Estimates, from a fitted model

Ag11 Pd2 exhibits an ML-estimated resistivity of 1.4 μΩ cm. It is known that Al2H16C6O5As2 has an ML-estimated atomic volume Ω of 10.80 Å³. Ta6 Te11 is characterized by a room-temperature ML-estimated volume per atom of 25.5 Å³/atom. ML-estimated thermal conductivity of Ir2 Mg3 O7 is 9.2 W m⁻¹ K⁻¹ at RT.